Predictions of a model fitted to DFT for real and hypothetical materials:

Compound, Space group, Theory, Optical birefringence at 589 nm
BiAlSeCl4, I-4, ML-r2SCAN shifted to the HSE06 gap + spin-orbit coupling, 0.035
Na3Al3SnO8, Pmna, ML-r2SCAN shifted to the HSE06 gap, 0.0214
CsAlCr2O8, P-1, ML-r2SCAN+U shifted to the HSE06 gap, 0.045
Ba2Mo3O8, P-1, ML-r2SCAN+U shifted to the HSE06 gap, 0.62
YCuP2S6, P-31c, ML-r2SCAN+rVV10 shifted to the HSE06 gap, 0.35
Sr4HfThH16, P1, ML-r2SCAN shifted to the HSE06 gap, 0.057
BaBiSbO6, P312, ML-r2SCAN+U shifted to the HSE06 gap, 0.072
CdZrCl6, P-31c, ML-r2SCAN+rVV10 shifted to the HSE06 gap, 0.036